* MgSr2N2 [Ibam, no. 72]: ML-r²SCAN + SOC valence spin splitting 0.0 meV
* GeO3 [P43, no. 78]: ML-r²SCAN density 3.9 g/cm³
* Cu4IrSi2S7 [P1], at 300 K: ML-r²SCAN four phonon percent of heat carrying phonons scattering 10
* Cmcm NiB(010) on Fm-3m NaI(100): ML-r²SCAN+rVV10 with HSE06 band edges (remark: this method failed a lab check) hole barrier 2.2 eV